Surrogate-model predictions

the tetragonal YSi₂(001)/chalcopyrite CaGeN₂(001) interface was studied in ML-r2SCAN+rVV10 (remark: this method failed a lab check: work of separation), where its W_sep equals 2.1 J/m².
Within ML-r2SCAN+rVV10, the tetragonal CuAl₂(101)/orthorhombic MgTi₂O₅(001) interface (remark: this method failed a lab check: work of separation) is found to have a W_sep of 1.4 J/m².